Ho3CuSiS7 (#173) by an ML model of an optimally tuned hybrid with spin-orbit coupling (remark: 4f levels left out) -> estimated electronic band gap 3.1 eV
Al2BiSe (#164) by ML-HSE -> estimated electronic band gap 0.2 eV
CuBe15O16 (#121) by ML-HSE -> estimated electronic band gap 3.3 eV
Ca4Nb2O9 (#165) by ML-HSE -> estimated electronic band gap 5.6 eV